Surrogate-model predictions

ML-predicted r2SCAN+rVV10 predicts that the Co2MnSi (211)/CuGaS2 (110) interface (remark: this method failed a lab check: work of separation) has a separation work of 1.66 J/m^2.
ML-predicted r2SCAN+rVV10 predicts that Pb (111) deposited on Al-terminated γ-LiAlO2-type LiAlO2 (101) (remark: this method failed a lab check: a work of adhesion's change between two substrates) has an ideal work of separation (W_sep) of 0.59 J/m^2.
ML-predicted r2SCAN+rVV10 gives the CoSi (110)/Ba2Nb5O9 (001) interface a separation work of 1.55 J/m^2.
ML-predicted r2SCAN+rVV10 predicts that the WC (11-20)/Ni (100) interface has a separation work of 4.79 J/m^2.